ML-DFT (r2SCAN) predicts that a Mg contact to AlN(000-1) has a specific interface energy γi of 1.32 J m-2.
ML-r2SCAN+rVV10 predicts that Al₅As₃Te₃ [Cm] has an enthalpy of formation of -0.54 eV per atom.
ML-DFT (r2SCAN) predicts that RhInN₂ [R-3m] (temperature: 300) has a Tr(κL)/3 of the isotopically pure material at 300 K (BTE, r2SCAN functional) of 41 W/(m K).
ML-DFT (r2SCAN) gives NaZnP [P63/mmc] an electronic contribution to the dielectric constant of 7.88.
ML-DFT (r2SCAN) predicts that PdV₁₂Si₃ [Pmmm] has a modulus of elasticity in shear of 97 GPa.
ML-hybrid DFT (HSE06) predicts that a (31-1) slab of ScTlF₄ [C2/c] (from the bulk band edges) has a VBM depth below vacuum of 7.48 eV.
ML-DFT (r2SCAN) predicts that a (111) slab of TaGaO₄ [P2/c] (from the bulk band edges) has a VBM depth below vacuum of 7.95 eV.
ML-r2SCAN+rVV10 predicts that monolayer ZrSe3 on Ga(010) has a rigid work of separation of 1.26 J m-2.
ML-DFT (r2SCAN) gives IrCo₅Ga₅Y₅Sr [Cmcm] an enthalpy of formation of -0.46 eV per atom.
ML-hybrid DFT (HSE06) predicts that glassy Sn–Si–Te (19 at.% Sn, 14 at.% Si and 67 at.% Te) (remark: a learned potential made the glass) has an estimated energy gap excluding band tails of 1.33 eV.
ML-DFT (r2SCAN) predicts that the (100) surface of Mg3Ni7F20 [Cmmm] has a VBM depth below vacuum of 7.49 eV.
ML-r2SCAN+rVV10 with HSE06 band edges gives Si₃Ge(110) (P-4m2) [diamond structure (100)] on a TiPtGe(110) (F-43m) substrate a valence band step from TiPtGe to Si₃Ge of 0.16 eV.
ML-DFT (r2SCAN) predicts that Ga₂ZnCoBa [P4/mmm] has a modulus of elasticity in shear of 41.9 GPa.
ML-DFT (r2SCAN) predicts that a Co contact to InAs(110) has a specific interface energy γi of 1.73 J m-2.
ML-DFT (r2SCAN) gives SrVIr2 [P4/mmm] an intraband plasma frequency of 4.03 eV.
ML-DFT (r2SCAN) predicts that a (100) slab of PdMg₆O₈ [Fm-3m] has a VBM depth below vacuum of 5.41 eV.